A fitted model's guesses (not calculations).

We ran ML-G0W0 with spin-orbit coupling on titanium tin oxide (Ti₂SnO₅) [#2] and found that its predicted band gap is 2.46 eV. When lithium titanium silver selenide (Li₇Ti₄AgSe₁₂) [#44] is calculated with ML-DD-r2SCANH with spin-orbit coupling, the predicted band gap is 1.03 eV. When Na2Ge3SeS4 [Cm] is calculated with ML-HSEsol, the predicted band gap is 2.19 eV. We ran ML-hybrid DFT (HSE06) on CsTi2SbO6 [P63] and found that its predicted band gap is 4.51 eV. When CaMnF4 [I4/mcm] is calculated with ML-hybrid DFT (HSE06), the predicted band gap is 5.66 eV. We ran ML-hybrid DFT (HSE06) on CaSn(PO₄)₂ [#12] and found that its predicted band gap is 5.48 eV. When Ba₅AgCa₂ intermetallic [#194] is calculated with ML-hybrid DFT (HSE06), the predicted band gap is 0.00 eV. When RbNaZn2P2 [P-1] is calculated with ML-hybrid DFT (HSE06), the predicted band gap is 1.64 eV. We ran ML-hybrid DFT (HSE06) on NaBeTlTeO5 [Pm] and found that its predicted band gap is 3.65 eV. We ran ML-hybrid DFT (HSE06) on Ag4SiSe4 [I-4] and found that its predicted band gap is 1.34 eV. When BiTaON₂ [#14] is calculated with ML-hybrid DFT (HSE06), the predicted band gap is 2.13 eV. We ran ML-hybrid DFT (HSE06) on Ba2FeVO6 [Fm-3m] and found that its predicted band gap is 2.40 eV. We ran ML-hybrid DFT (HSE06) on indium gallium copper oxide (In₃GaCu₂O₈) [#136] and found that its predicted band gap is 2.73 eV. We ran ML-hybrid DFT (HSE06) on B₂MoH₁₄CN₂ [#15] and found that its predicted band gap is 3.36 eV. We ran ML-hybrid DFT (HSE06) on C8H18INO2SGe [P-1] and found that its predicted band gap is 4.80 eV. We ran ML-G0W0 with spin-orbit coupling on Sr₃CaUPaPbS₁₀ [#163] and found that its predicted band gap is 2.08 eV. When strontium magnesium oxide (Sr₂Mg₃O₅) [#47] is calculated with ML-hybrid DFT (HSE06), the predicted band gap is 3.93 eV. When La3CuO5 [C2/m] is calculated with ML-hybrid DFT (HSE06), the predicted band gap is 3.66 eV. We ran ML-G0W0 with spin-orbit coupling on sodium lanthanum scandium telluride (Na₃LaSc₂Te₆) [#2] and found that its predicted band gap is 2.01 eV. We ran ML-hybrid DFT (HSE06) on lithium lutetium sulfide (LiLuS₂) [#166] and found that its predicted band gap is 2.99 eV. When TaNbAu [P21/m] is calculated with ML-hybrid DFT (HSE06), the predicted band gap is 0.00 eV. When potassium sodium platinum fluoride (KNaPtF₆) [#149] is calculated with ML-hybrid DFT (HSE06), the predicted band gap is 5.13 eV. We ran ML-DD-RSH-CAM with spin-orbit coupling on MnInSiO₅ [#63] and found that its predicted band gap is 5.10 eV. We ran ML-hybrid DFT (HSE06) on Ba₃MnNi₃As₂O₁₃ [#1] and found that its predicted band gap is 3.27 eV.